Surrogate-model predictions

estimated r2SCAN+rVV10 gives V₃Sb(110) with a Pd(110) overlayer a work of separation of 5.9 J/m².

estimated r2SCAN+rVV10 gives F-43m AlSb(111)A on P-3m1 BaMg2P2(0001) a work of separation of 1.3 J/m².

estimated r2SCAN+rVV10 gives SiGe(110) with a SnF₄(001) overlayer a work of separation of 1.4 J/m².

estimated r2SCAN+rVV10 predicts that KInTe₂(110) with a LaZn₅(101̄0) overlayer (remark: this method failed a lab check: work of separation) has a work of separation of 1.5 J/m².

estimated r2SCAN+rVV10 gives Al(110) with a HfTe₂(0001) overlayer a work of separation of 0.5 J/m².

estimated r2SCAN+rVV10 gives P-3m1 La2O2S(01-11) on P3121 Se(10-10) a work of separation of 0.4 J/m².

estimated r2SCAN+rVV10 gives RuSb₂(101) with a CaSe(100) overlayer a work of separation of 0.7 J/m².

estimated r2SCAN+rVV10 gives Pm-3m TbMg(100) on P6/mmm LaZn5(0001) a work of separation of 2.6 J/m².

estimated r2SCAN+rVV10 predicts that NaRhO₂(101̄4) with a MoC(101̄0) overlayer (remark: this method failed a lab check: work of separation) has a work of separation of 2.4 J/m².

estimated r2SCAN+rVV10 gives TiO₂(100) (P4₂/mnm) with a Nb₅Te₄(110) overlayer (remark: this method failed a lab check: work of separation) a work of separation of 0.6 J/m².

estimated r2SCAN+rVV10 gives La₂O₂Te(102) with an Al(110) overlayer (remark: this method failed a lab check: work of separation) a work of separation of 0.7 J/m².

estimated r2SCAN+rVV10 gives CuInSe₂(110) with a ScF₃(110) overlayer a work of separation of 0.8 J/m².